Estimates, from a fitted model

# ML-estimated band gap energy [eV]; ML-estimated modulus of rigidity [gigapascals]; ML-estimated enthalpy of formation from the elements [eV/atom]
Tl4PdI6 = 1.47 6.5 -0.51
Ta0.92Nb0.08FeO4 = 2.17 90 -2.5
KTiS2 = 1.09 33 -1.6
Se0.92S0.08 = 1.94 9 0.02
Ba3Y2P4S16 = 3.39 17 -1.4
Ge0.2Te0.16Pb0.84Se0.8 = 0.36 20 -0.42
K2Zn3GeI4 = 2.36 9 -0.9
Rb2Sn3(BiS5)2 = 1.73 16 -0.66
SrSi2H6O8 = 6.98 26 -2.1
AlAg0.98Au0.02O2 = 3.10 67 -2.2
Cr4Cd9Cu2O14 = 1.95 48 -1.6
HfTe0.68S1.32 = 0.89 23 -1.5
Hf4O7 = 5.06 110 -3.8
AlAs0.8P0.2 = 2.14 44 -0.65
Ga0.6Co1.4O3 = 2.15 90 -1.6
Sr0.22Ce1.9Na0.78Ga0.1N3 = 1.64 59 -1.4